Zr3CBiN (P-3m1), (10-11) surface / ML-r2SCAN meta-GGA / surface energy per unit area 1.31 J/m^2
C$_{14}$H$_{16}$Li$_2$F$_6$N$_6$O$_8$S$_2$ (C2/m, no. 12) / ML-r²SCAN+rVV10 / electron effective mass 8.3 mₑ